Within ML-r²SCAN, rhombohedral Mn3CoY2(10-14) (R-3m) is found to have a tensile surface stress averaged over directions of 0.7 N/m. Within ML-r2SCAN+rVV10, rhombohedral HfY3S8 (R-3m) is found to have an interband ε2 (0.75 eV) of 2.5.